# ML estimates

When Ru (0001) bonded to LaOBr (001) (matlockite type) is calculated with ML-r²SCAN+rVV10 with HSE06 band edges, the barrier height ΦBn is 1.48 eV. We ran ML-r²SCAN+rVV10 on amorphous Ge–Si–Se (47 at.% Ge, 26 at.% Si and 27 at.% Se) (remark: a learned potential made the glass) and found that its E is 64 GPa. When ML WSSe (Se side down) supported on NbN (100) is calculated with ML-r²SCAN+rVV10, the unrelaxed work of separation W_sep is 0.78 J/m2. When amorphous Ga–Se (27 at.% Ga and 73 at.% Se) is calculated with ML-r²SCAN+D3 (remark: a learned potential made the glass), the formation energy per atom is -0.33 eV atom⁻¹. We ran ML-DD-RSH-CAM on Sn_{Bi} in BGO (BGO) (remark: further charges may be stable) and found that its (+/0) thermodynamic transition level above the valence band edge is 2.92 eV. We ran ML-DFT (r2SCAN) on Ba₉Na₁₄K₄O₁₈ in P4mm, No. 99 (T = 300 K) and found that its isotopically pure κph is 1.58 W m-1 K-1. When amorphous Te₀.₅₄B₀.₃₅Ge₀.₁₁Ox is calculated with ML-DFT (r2SCAN) (remark: a learned potential made the glass), the total dielectric constant (electronic + ionic) is 13.5. We ran ML-DFT (r2SCAN) on Ru₂Cu₃FeCrBa in Pm, No. 6 and found that its E_form is 0.09 eV atom⁻¹. When Y4Zn2Re3Tc3 in R-3m is calculated with ML-r²SCAN, quasi-harmonic to first order, the mean linear thermal expansion coefficient at 300 K from r2SCAN is 7.5 ×10⁻⁶ K⁻¹. We ran ML-DFT (r2SCAN) on a LaRh/HfO₂ gate stack (remark: a learned potential made the glass; this method failed a lab check) and found that its effective work function (EWF) is 3.40 eV. We ran ML-r²SCAN with HSE06's shift on amorphous Hf–Sb–Te (51 at.% Hf, 18 at.% Sb and 31 at.% Te) (remark: a learned potential made the glass; this method failed a lab check) and found that its predicted optical gap E_opt from Tauc extrapolation is 2.00 eV. When Li₂PoCl₆ in P3̄1m, No. 162 is calculated with ML-hybrid DFT (HSE06), the predicted electronic band gap is 4.22 eV. We ran ML-DFT (r2SCAN) on GaGd₂AsO₇ in Imma, No. 74 and found that its static relative permittivity is 21.2. We ran ML-r²SCAN with HSE06 band edges on LaZn5 on 3C-SiC(001) (remark: this method failed a lab check) and found that its barrier height ΦBn is 0.46 eV. We ran ML-DFT (r2SCAN) on a (001)-oriented Ru₃Cu₁₆MnSc₃Y surface in P4mm, No. 99 and found that its work function φ is 3.61 eV. When the (110) surface of Fe4Mn5Ge in C2/m is calculated with ML-DFT (r2SCAN), the surface energy per unit area is 1.90 J/m2.